Estimates from a network trained on simulations for real and hypothetical materials (not calculations)

## Cu2ZnSiSe2S2 (Fmm2)
ML-DFT (r2SCAN) results
polaron binding energy E_p (holes): 20.7 meV

## YLiRb₂Te₂Se₃ (C2/m)
ML-DFT (r2SCAN) results
polaron binding energy E_p (holes): 46 meV

## BaFe2GeSe6 (P32)
ML-r2SCAN+rVV10 and r2SCAN results
polaron binding energy E_p (holes): 29 meV

## MoO₂I₂ (Cc)
ML-r2SCAN+rVV10 and r2SCAN results
polaron binding energy E_p (holes): 37 meV

## Sr11(ThAs2)2As6 (P42/mnm)
ML-DFT (r2SCAN) results
polaron binding energy E_p (holes): 33 meV

## MnTeO3 (Pnma)
ML-DFT (r2SCAN) results
polaron binding energy E_p (holes): 192 meV

## Na₃AsS₄ (I4/m)
ML-DFT (r2SCAN) results
polaron binding energy E_p (holes): 106 meV

## TiBe₆Ge₂O₁₂ (Pbca)
ML-DFT (r2SCAN) results
polaron binding energy E_p (holes): 431 meV

## TaInSr₂Se₆ (P1̄)
ML-DFT (r2SCAN) results
polaron binding energy E_p (holes): 36 meV

## Sr₅TeS₄ (C2/m)
ML-r2SCAN+rVV10 and r2SCAN results
polaron binding energy E_p (holes): 74 meV

## CdCu₂SiTe₂S₂ (Fmm2)
ML-DFT (r2SCAN) results
polaron binding energy E_p (holes): 15.8 meV

## Fr2TlGaF6 (Fm-3m)
ML-DFT (r2SCAN) results
polaron binding energy E_p (holes): 246 meV